Estimated by a model fitted to DFT

ML-predicted r2SCAN+rVV10 run on film of hexagonal LaGa2 (10-12) on L12 CuAu3 (100) finished: work of separation = 2.8 J/m²
ML-predicted r2SCAN+rVV10 run on film of CsCl-type NdHg (111) on tetragonal tungsten disilicide (001) finished: work of separation = 2.5 J/m²